Surrogate-model predictions

Task: estimate the estimated r2SCAN+rVV10 result for hexagonal Hf(101̄0)/rutile-type IrO₂(110).
Answer: work of separation 6.1 J/m²

Task: estimate the estimated r2SCAN+rVV10 result for Rh(001) bonded to MgO(001) (rock salt type) (remark: this method failed a lab check: a work of adhesion's change between two substrates).
Answer: work of separation 1.2 J/m²

Q: What does estimated r2SCAN+rVV10 give for hexagonal NbN(101̄0)/orthorhombic FeP₂(010) (remark: this method failed a lab check: work of separation)?
A: The work of separation is 1.5 J/m².

Q: What does estimated r2SCAN+rVV10 give for tetragonal Pd₄S(001)/cubic Nb₃Ge(111)?
A: The work of separation is 4.6 J/m².

Task: estimate the estimated r2SCAN+rVV10 result for body-centered cubic W(111)/cubic Nb₃Sn(111).
Answer: work of separation 5.9 J/m²

Q: What does estimated r2SCAN+rVV10 give for γ-Sr₂GeSe₄(010)/rhombohedral GeTe(112̄0)?
A: The work of separation is 0.5 J/m².

Task: estimate the estimated r2SCAN+rVV10 result for β-Co(100)/orthorhombic MoGe₂(100).
Answer: work of separation 3.3 J/m²

Task: estimate the estimated r2SCAN+rVV10 result for RuAl(110) bonded to TiSi(110) (FeB type) (remark: this method has passed no lab check, and failed one on pairs that react).
Answer: work of separation 3.6 J/m²